Estimates for ideal, clean interfaces

| compound | functional | remark | work of separation [J/m²] |
|---|---|---|---|
| P63/mmc Hf(10-11) on a R-3m RbLaS2(10-11) substrate | estimated r2SCAN+rVV10 | this method failed a lab check: work of separation | 1.25 |
| Mo<sub>2</sub>N(001) with a Sb(0001) overlayer | estimated r2SCAN+rVV10 | this method has passed no lab check, and failed one on pairs that react | 1.46 |
| LiF(001) with an Ag(111) overlayer | estimated r2SCAN+rVV10 | this method failed a lab check: a work of adhesion's change between two substrates | 0.36 |
| NiB(010) (Cmcm) covered by NbRu(101) (P4/mmm) | estimated r2SCAN+rVV10 | - | 4.04 |
| SnF<sub>4</sub>(001) (I4/mmm) covered by Te(10-10) (P3<sub>1</sub>21) | estimated r2SCAN+rVV10 | - | 0.23 |
| Im-3m Ir3Ge7(100) on Pm-3m HfIr3(100) | estimated r2SCAN+rVV10 | - | 4.33 |
| Mo(110) on V-ended VB2(0001) (aluminium diboride structure) | estimated r2SCAN+rVV10 | this method has passed no lab check, and failed one on pairs that react | 6.13 |
| P-3m1 Ag2F(01-11) on P63/mmc WSe2(0001) | estimated r2SCAN+rVV10 | this method failed a lab check: work of separation | 0.66 |
| ZrNi<sub>3</sub>(0001) (P6<sub>3</sub>/mmc) covered by NiTe<sub>2</sub>(0001) (P-3m1) | estimated r2SCAN+rVV10 | - | 2.16 |
| Pb(100) (Fm-3m) covered by MoGe<sub>2</sub>(101) (Pnma) | estimated r2SCAN+rVV10 | - | 1.65 |
| Fd-3m PrPt2(100) on P63/mmc MoS2(0001) | estimated r2SCAN+rVV10 | this method failed a lab check: work of separation | 1.12 |
| P-3m1 Ta2C(0001) on Pm-3m YB6(110) | estimated r2SCAN+rVV10 | - | 4.29 |
| P63/mmc Pt2B(0001) on I4/mmm TiGa3(101) | estimated r2SCAN+rVV10 | - | 3.56 |
| Na(110) (Im-3m) covered by TiSi<sub>2</sub>(001) (Fddd) | estimated r2SCAN+rVV10 | - | 0.95 |
| P-31m Ta2N(11-2-1) on P6/mmm MgB2(10-10) | estimated r2SCAN+rVV10 | - | 4.49 |
| Fm-3m Ag(100) on Cmcm BaPd(010) | estimated r2SCAN+rVV10 | - | 1.17 |
| P63/mmc Os(10-11) on I4/mmm Ba4Sb2O(101) | estimated r2SCAN+rVV10 | this method failed a lab check: work of separation | 1.85 |
| I4/mcm Ta2Si(211) on P63/mmc BaAgP(10-10) | estimated r2SCAN+rVV10 | this method failed a lab check: work of separation | 1.8 |
| RbErS<sub>2</sub>(0001) (R-3m) covered by MgTe<sub>2</sub>O<sub>5</sub>(010) (Pbcn) | estimated r2SCAN+rVV10 | - | 0.37 |
| Ti<sub>5</sub>Al<sub>2</sub>C<sub>3</sub>(0001) (R-3m) covered by TaB<sub>2</sub>(10-11) (P6/mmm) | estimated r2SCAN+rVV10 | - | 4.52 |
| P63/mmc Tc(0001) on P63mc CdS(11-20) | estimated r2SCAN+rVV10 | this method failed a lab check: work of separation | 1.94 |
| Fm-3m Au(111) on I4/mmm Gd2BiO2(001) | estimated r2SCAN+rVV10 | - | 2.61 |
| α-cristobalite-structured SiO<sub>2</sub>(001) with a Ba(110) overlayer | estimated r2SCAN+rVV10 | this method failed a lab check: a work of adhesion's change between two substrates | 2.75 |
| Pm-3m HoMg(110) on P-4m2 HgCdTe2(112) [zincblende (110)] | estimated r2SCAN+rVV10 | this method failed a lab check: work of separation | 1.92 |
| PbTe(100) (Fm-3m) covered by MoB<sub>2</sub>(10-11) (R-3m) | estimated r2SCAN+rVV10 | this method failed a lab check: work of separation | 1.87 |
| TiGa<sub>3</sub>(101) (I4/mmm) covered by Nb(100) (Im-3m) | estimated r2SCAN+rVV10 | - | 3.77 |
| Fm-3m RbI(100) on I4/mmm CsAuCl3(112) | estimated r2SCAN+rVV10 | - | 0.13 |
| R-3m RbSmO2(10-14) on Pmc21 AlGaN2(010) [wurtzite (10-10)] | estimated r2SCAN+rVV10 | - | 1.17 |
| CaF<sub>2</sub>(111) (Fm-3m) covered by AuSn(10-10) (P6<sub>3</sub>/mmc) | estimated r2SCAN+rVV10 | this method failed a lab check: work of separation | 0.26 |
| SiTe<sub>2</sub>(01-11) (P-3m1) covered by Zn(0001) (P6<sub>3</sub>/mmc) | estimated r2SCAN+rVV10 | - | 0.54 |
| Fm-3m Rb2Se(110) on Fd-3m La2Zr2O7(110) | estimated r2SCAN+rVV10 | - | 0.57 |
| Ti<sub>3</sub>InN(110) (Pm-3m) covered by ZrB<sub>12</sub>(110) (Fm-3m) | estimated r2SCAN+rVV10 | - | 5.59 |